Calculated results with some random noise added

1. monoclinic hafnium oxide, pair made of Si substituting for Hf and a Cu interstitial (Si_Hf–Cu_i): approximate DFT-HSE06 transition level above valence band (+1/0) 3.41 eV